Provenance: each value below was estimated by a machine-learned model emulating the named method, and none was calculated or measured. Some random noise has been added.

The ML-predicted HSE06 data give the binding energy for an extra Li atom between lattice sites and the O-on-N substitution on neighbouring sites in cubic BN (remark: all defects neutral) as 1.4 eV.
In this work, the defect-pair binding energy (all species neutral, positive for attraction) for HfSiO4 containing the Zr interstitial and a single vanadium interstitial as nearest neighbours at the ML-predicted HSE06 level is 0.9 eV.
If ML-predicted HSE06 is used for the Ti interstitial paired with W substituting for Al at nearest-neighbour distance in wurtzite AlN (remark: all defects neutral), the resulting defect-defect binding energy is 1.05 eV.
Evaluating the binding energy (drop in energy from two distant neutral defects to one neutral pair) for one Br atom in place of a host F atom paired with an extra C atom between lattice sites at nearest-neighbour distance in CaF2 with ML-predicted HSE06 gives about -0.3 eV.
Method: ML-predicted HSE06; property: binding energy (cost of moving the two defects far apart, all species neutral); structure: Bi occupying one As site directly beside a single C interstitial in InGaAs2 (P-4m2); value: about 0.09 eV.
What does ML-predicted HSE06 give for the neutral complex binding energy of the nearest-neighbour configuration of substitutional Ni on the Ga site and interstitial Mo in zinc-blende GaSb? 1.43 eV.
We report the ML-predicted HSE06 binding energy (cost of moving the two defects far apart, all species neutral) for the Mo vacancy immediately neighbouring substitutional Sr on the Mo site in monolayer MoS2 as 1.3 eV.
For the 1NN complex of the Ru interstitial with F at an interstitial site in CeO2 (Fm-3m), the defect-pair binding energy (all species neutral, positive for attraction) at the ML-predicted HSE06 level of theory is about 2.7 eV.
Next is the 1NN complex of an interstitial O atom with the S_N substitutional defect in β-Si3N4, where ML-predicted HSE06 puts the binding energy (separated minus paired, all defects neutral) at 3.9 eV.
Method: ML-predicted HSE06; property: pairing energy (isolated neutral defects minus neutral pair, positive if bound); structure: the nearest-neighbour pair of an added C atom on top of the layer and O occupying one Mo site in monolayer MoTe2; value: about 1.83 eV.
